Surrogate-model predictions

Pm-3m NbIr3(110) on F-43m ErNiSb(110) / ML-r²SCAN+rVV10 (remark: this method failed a lab check: work of separation) / work of interfacial separation 3.6 J/m^2